Neural-network predictions for materials that may not exist (not simulated directly):

rhombohedral potassium hexafluorobromate(V) (R-3m, rhombohedral), F–K exchange defect, charge: 0 | ML-r²SCAN | total energy change on exchanging the positions of two nearby atoms 2.71 eV
trigonal Sr3In2SnHg2Ir2 (P-3m1, trigonal) | ML-r2SCAN+rVV10 | predicted energy gap 0.00 eV
rhombohedral NaTmS2(10-14)/cubic C(100) stack | ML-r2SCAN+rVV10 (remark: this method failed a lab check) | W_sep 1.26 J m⁻²
monoclinic NdAlZnO4 (C2/m, monoclinic) | ML-r²SCAN | static dielectric constant ε0 13.8
Pmn21 Cu2MgSiS4(110) on P42/mnm SnO2(110) | ML-r2SCAN+rVV10 with HSE06 band edges | valence-band offset (Cu2MgSiS4 minus SnO2) 2.62 eV
RuAl(110) deposited on TeO2(100) (paratellurite type) | ML-r2SCAN+rVV10 (remark: this method failed a lab check) | W_sep 1.45 J m⁻²
tetragonal Cs2CaMgP2 (P-4m2, tetragonal) | ML-HSE06 | predicted energy gap 2.09 eV
sulphotsumoite (Bi3Te2S), (10-11) slab | ML-r²SCAN | electron work function 4.37 eV
cubic Hf3Pd4Sb4 (P-43m, cubic) | ML-r²SCAN | predicted energy gap 0.69 eV
Y2Zr2AlZn2Sb (Cmmm) | ML-r²SCAN | predicted energy gap 0.00 eV
LaScO3/PbTi0.75Hf0.25O3, (001) orientation, at the in-plane lattice constant of NaNbO3 | an ML model of a dielectric-dependent hybrid+SOC (remark: this method failed a lab check) | conduction-band offset (PbHf0.25Ti0.75O3 minus LaScO3) -2.83 eV
Sr0.5Ca0.5Zr0.75Hf0.25O3/SrTiO3, (001) orientation, at the in-plane lattice constant of La0.5Y0.5Ga0.25Sc0.75O3 | an ML model of a dielectric-dependent hybrid+SOC (remark: this method failed a lab check) | conduction-band offset (SrTiO3 minus Sr0.5Ca0.5Zr0.75Hf0.25O3) -1.84 eV
Ru(0001) contact to WSSe monolayer (Se side down) | ML-r2SCAN+rVV10 | unrelaxed W_sep 1.27 J m⁻²
rhombohedral ZrTa2O7 (R-3m, rhombohedral) | ML-r2SCAN+rVV10 | predicted energy gap 3.63 eV
Nb (Im-3m), dilute Sc solute | ML-r²SCAN | E_sol relative to the pure solute element 0.56 eV
rhombohedral Sb2Te2Se(0001)/rhombohedral MoS2(0001) stack | ML-r2SCAN+rVV10 (remark: this method failed a lab check) | W_sep 0.28 J m⁻²
triclinic Ba4CaAl5S9 (P-1, triclinic) | ML-r2SCAN+rVV10 | predicted energy gap 0.85 eV
CsTlGeSeS2 (C2/m) | ML-r2SCAN+rVV10 | E_form -0.80 eV per atom
cubic PtAg (Pm-3m, cubic), (110) slab | ML-LDA | surface energy γ 1.68 J m⁻²
hexagonal Sr3Cu6Si4Ge2 (P63mc, hexagonal) | ML-r²SCAN | elastic shear modulus 47.2 GPa
cubic osmium (Im-3m, cubic), Cu at infinite dilution | ML-r²SCAN | E_sol relative to the pure solute element 1.11 eV
orthorhombic Mg(ClO3)2 (Ccce, orthorhombic), (110) slab | ML-r2SCAN+D4 | ionization energy 7.95 eV
rhombohedral AlWO3 (R-3, rhombohedral) | ML-HSE06+D3 | E_form -2.39 eV per atom
Ca2PtF7 (C2/c), (10-1) surface | ML-r2SCAN+rVV10 | surface energy γ 0.56 J m⁻²